ML-r2SCAN+rVV10 predicts that Fe9Te4S3O2 (Pmma) has an incompressibility of 37 GPa.